1. Mg2CdTe3 (Pnnm): ML-r2SCAN+rVV10 atomization energy per atom 2.88 eV/atom
2. S5Ti2 (C2/m, No. 12): ML-r2SCAN+rVV10 atomization energy per atom 4.81 eV/atom
3. C6H4Cl2N2NiO (P2/c, No. 13): ML-r2SCAN+rVV10 atomization energy per atom 5.02 eV/atom
4. CuIr2Zn3 (R3, No. 146): ML-r²SCAN atomization energy per atom 3.94 eV/atom
5. CuFe2Zn2 (I4/mmm, No. 139): ML-r²SCAN atomization energy per atom 3.20 eV/atom
6. CdFe12Sb6 (P-31m): ML-r²SCAN atomization energy per atom 3.65 eV/atom
7. Ca8Mo2S13SeSr2 (C2/c, No. 15): ML-r²SCAN atomization energy per atom 4.73 eV/atom
8. Ag3Au2Zn2 (Immm, No. 71): ML-r²SCAN atomization energy per atom 2.70 eV/atom